formula  space group  system  functional  remark  result
orthorhombic RuSb$_2$(110) on a tetragonal WSi$_2$(001) substrate  -  -  ML-r2SCAN+rVV10  this method failed a lab check  W$_{sep}$ 2.0 J/m²
AlAuZn2  Immm  neutral Zn vacancy, Zn-rich  ML-r²SCAN  -  energy of formation 0.2 eV
Ti24Pd3Ru4O  Cmcm  -  ML-r²SCAN  -  free-carrier plasma frequency 1.8 eV
Ge/Al$_{0.25}$Ga$_{0.75}$As$_{0.6875}$P$_{0.3125}$ heterojunction (substrate: GaAs(001))  -  -  ML-HSE06 + SOC  this method failed a lab check  CBO (Al$_{0.25}$Ga$_{0.75}$As$_{0.6875}$P$_{0.3125}$ relative to Ge) 0.2 eV
Sm2MgGe2  Cmmm  (151) surface  ML-r²SCAN  -  CO adsorption energy (r2SCAN) -1.4 eV
a-Si$_{23.5}$Mg$_{7.4}$Al$_{5.9}$O$_{63.2}$  -  -  ML-HSE  a learned potential made the glass  predicted band gap including tail states 5.6 eV
SrY$_2$Ag$_2$  P4/mbm  -  ML-r²SCAN  -  E$_f$ -0.1 eV per atom
CeSeI  P2$_1$/c  -  ML-r2SCAN+rVV10  -  m$_e$* 25 m0